Estimated by a model fitted to DFT

Task: estimate the surrogate hybrid DFT (HSE06) result for platinum at a substitutional site complexed with vanadium at an interstitial site in Si.
Answer: pairing energy for (Pt(Si)-vanadium(i))[2+] formed from Pt(Si)[0] + vanadium(i)[2+] (positive if bound) 0.85 eV

Task: estimate the surrogate hybrid DFT (HSE06) result for hafnium-site aluminum complexed with beryllium at an interstitial site in monoclinic HfO2.
Answer: pairing energy for neutral pair from neutral constituents (positive if bound) 4.11 eV